Properties predicted by machine learning for real and hypothetical materials (not simulated directly)

ML-DFT (r2SCAN) run on MoTaO4 (P2/c) finished: cohesive energy per atom with spin-orbit coupling (SOC) = 6.67 eV atom⁻¹
ML-r2SCAN+rVV10 run on Pnma SrSnO3(001) on P4/mmm BaNb4O6(001) finished: minimum distance across the interface d_min = 2.05 Å
ML-r2SCAN+rVV10 run on CuRb3Te2 (I4/mcm) finished: maximum phonon wavenumber = 240 cm⁻¹
ML-r2SCAN shifted to the HSE06 gap run on PtK3HSe2O6Cl2 (Cmc21) finished: birefringence at 589 nm = 0.125